Compound, Space group, Functional, Magnon bandwidth [meV]
GdOsO₄, Pna2₁, ML-r2SCAN, 42